Estimates, from a fitted model

compound | ML-estimated Poisson's ratio ν
HfN2 = 0.23
Y2ScTaTiO9 = 0.28
Si0.85B0.015Ru0.15C1.017 = 0.21
Zr2C = 0.29
C2/m Ce3Si4 = 0.24
Ti3Ge = 0.28
Ti0.96N0.04C0.98 = 0.18
ScO6Al6 = 0.26
I4/mmm YPt8 = 0.35
CeHfInN = 0.25
Fm-3m AgBr0.9I0.1 = 0.40
YCr = 0.29
Zr0.96Ti0.04N0.935 = 0.24
Ti2NiC = 0.28
Al4Se3 = 0.23
InZn2 = 0.35
Cs3SnF5 = 0.32
LaO3 = 0.32
Ni4Sb9.25Sn2.75 = 0.28
Hf0.3Sc0.7C0.33As0.58 = 0.23
Zr2AlN = 0.22
Al2BaO7Sm2 = 0.24
CrAu2 = 0.36
Co2O = 0.36